Properties predicted by machine learning (not simulated directly).

Ba2Ge3Si (Fmmm, orthorhombic) | ML-r2SCAN meta-GGA | elastic stiffness constant C12: 31 GPa
Ga2Co10SiNi3Pb2 (P63/mmc, hexagonal) | ML-r2SCAN meta-GGA | volumetric mass density: 9.5 g/cm3
Ga2Sn2Pt3 (R-3m, rhombohedral) | ML-r2SCAN meta-GGA | ρ × λ (worst axis): 22.5 ×10⁻¹⁶ Ω m²
Ca3Mg2In4 (C2/m, monoclinic) | ML-r2SCAN meta-GGA | interband part of Im ε(ω) at a photon energy of 1.5 eV: 33.2